# Approximate values from a learned model for real and hypothetical materials

When YInAg2Se4 (#82) is calculated with ML-r2SCAN+rVV10, the mean κ_lat at 300 K with no phonon–isotope scattering (r2SCAN phonon BTE) is 0.40 W/(m K).